amorphous B0.6Ga0.4O1.5/monolayer WS2 heterojunction
functional: ML-r²SCAN with hybrid band edges
remark: a learned potential made the glass; this method failed a lab check
conduction band offset (insulator relative to the semiconductor): 1.2 eV

Ag2InBSe4 in I-4
functional: ML-HSE06
optical dielectric constant: 7.3

lithium strontium bismuth telluride (LiSr4BiTe3) in Pnma, neutral tellurium monovacancy, Te-rich
functional: ML-r²SCAN+rVV10
formation energy E_f: 4.6 eV

BaBe2Cd6O9 in Cmc21
functional: ML-r²SCAN
shear modulus G: 32 GPa